AlLa₂C (P6₃/mmc), (101̄0)-oriented surface | ML-r2SCAN | work function φ 2.37 eV
Hf₂ZrBRu₂Rh₂ (P6₃/mmc), (101̄3)-oriented surface | ML-r2SCAN | work function φ 4.02 eV
PbPdAg (I4̄c2), (001)-oriented surface | ML-r2SCAN | work function φ 4.02 eV
Al5Sn2GeP6 (C2/m), (10-1) surface | ML-r2SCAN+rVV10 | work function φ 4.88 eV
Ag₄SiTe₅ (I4), (101)-oriented surface | ML-r2SCAN+rVV10 | work function φ 5.04 eV
InPt₄Pd₄ (I4/mmm), (001)-oriented surface | ML-r2SCAN | work function φ 4.85 eV
Hf2PdAs3 (P-4m2), (111) surface | ML-PBEsol | work function φ 4.55 eV
Sc₃Se₂Sb₂ (C2/m), (001)-oriented surface | ML-PBEsol | work function φ 4.65 eV
Zn₁₀Ag₂Ca (Fmmm), (131)-oriented surface | ML-r2SCAN | work function φ 4.06 eV
Hf5LaC4 (C2/m), (131) surface | ML-r2SCAN | work function φ 3.19 eV
AgInFe (F4̄3m), (110)-oriented surface | ML-r2SCAN | work function φ 4.27 eV
IrHoB₄ (P6/mmm), (101̄3)-oriented surface | ML-r2SCAN | work function φ 3.87 eV